Estimated by a model fitted to DFT

formula & system & functional & binding energy with the Fermi level at the valence band's top [eV] \\
\hline
bulk 2H-MoS2 & nearest-neighbour configuration of the Re-on-Mo substitution and the W_Mo substitutional defect & surrogate HSE06 & -0.19 \\